Machine-learning estimates

Ga12 Ge1 Y4 (space group I-42m), (301)-oriented surface
functional: ML-RPBE
adsorption energy of CO by RPBE: -0.7 eV

orthorhombic Ru₅Si₃(100) grown on tetragonal Nb₅Te₄(110), fit 2
functional: ML-r2SCAN+rVV10
remark: this method failed a lab check
work of separation: 2.3 J/m²

Be1 Hg1 Sb4 Si2 (space group I-4)
functional: ML-DFT-r2SCAN
mean lattice thermal conductivity with one isotope of each element at 300 K by the Boltzmann equation in r2SCAN: 7 W/(m K)

Ba1 I4 Sr1 (space group P2₁/c)
functional: ML-r2SCAN+rVV10
remark: without LO-TO splitting
highest zone-center phonon: 130 cm-1

Bi5 Ho3 Mg1 (space group P6₃/mcm)
functional: ML-DFT-r2SCAN
remark: 4f levels left out
estimated band gap: 0.0 eV

a-GeSiAsSeS (atomic ratio Ge:Si:As:Se:S = 20:7:18:27:28)
functional: an ML model of a learned potential
density: 3.5 g/cm³

In₀.₄₃₇₅Al₀.₁₈₇₅Ga₀.₃₇₅As/Si₀.₀₉₃₇₅Ge₀.₈₄₃₇₅Sn₀.₀₆₂₅ interface on a (001) InP substrate
functional: ML-HSE06 with spin–orbit coupling
remark: this method failed a lab check
electron barrier from the first layer into the second: -0.1 eV

Ga1 Na1 Te4 Zn2 (space group I-42m)
functional: ML-r2SCAN+rVV10
hole mass: 0.6 m_e